ordered In0.5Al0.5Sb(11-20) slab (space group R3m) by an ML model of the study of adsorption in HSE06 (starting from r2SCAN's structures) => E_ads(C) from HSE06 4.3 eV
intermetallic BaMg9Au3(20-1) slab (space group C2/m) by an ML model of the study of adsorption in HSE06 (starting from r2SCAN's structures) => E_ads(F) from HSE06 -2.4 eV